Machine-learning estimates for materials that may not exist (not simulated directly).

Co-Ir-Pd compound Co3IrPd2 in P1 by ML-r2SCAN meta-GGA -> shear modulus 81 GPa
4H SiC(11-20)/AgGaTe2(110) by ML-r2SCAN+rVV10 with HSE06 band edges -> valence offset (film less substrate) -1.04 eV
C3Cr2Ni6Rh3S3Si in P6_3mc by ML-r2SCAN meta-GGA -> shear modulus 70 GPa
Sr3CaY3BiSe6O4 in P1, Ca on Bi's site, in the growth that favours it most by ML-r2SCAN with HSE06 band edges (remark: further charges may be stable) -> formation energy with Fermi level in mid gap -0.24 eV
film of Mg(0001) on CuAl(001) by ML-r2SCAN+rVV10 (remark: this method failed a lab check) -> work of separation 2.04 J/m²
beryllium molybdenum oxide Be15MoO16 in I-42m, (102) slab by an ML model of the study of adsorption in HSE06+D4 (starting from r2SCAN's structures) -> adsorption energy of CO by HSE06+D4 -1.83 eV
HfBe on amorphous Al2O3 by ML-r2SCAN meta-GGA (remark: a learned potential made the glass) -> unrelaxed work of separation 3.62 J/m²
WS2(0001)/SrIn2O4(101) by ML-r2SCAN+rVV10 with HSE06 band edges -> valence offset (film less substrate) 1.54 eV